# Values estimated by a neural network for materials that may not exist

ZrRuB4 (Cmmm) by ML-DFT-r2SCAN => imaginary part of the dielectric constant due to interband transitions at 1 eV 27.4